# Approximate values from a learned model for possibly hypothetical materials (not first-principles results)

When monoclinic Rb2FeN2 (space group Pc) is calculated with ML-r2SCAN+rVV10, the predicted min. direct gap is 0.85 eV.

We ran ML-DFT-HSE06 on rhombohedral barium orthoborate (space group R-3c) and found that its predicted min. direct gap is 5.85 eV.

We ran ML-DFT-HSE06 on monoclinic As8H6CuN3 (space group P21/c) and found that its predicted min. direct gap is 1.84 eV.

We ran ML-DFT-HSE06 on triclinic Gd4Nb3TiO12 (space group P-1) and found that its predicted min. direct gap is 1.32 eV.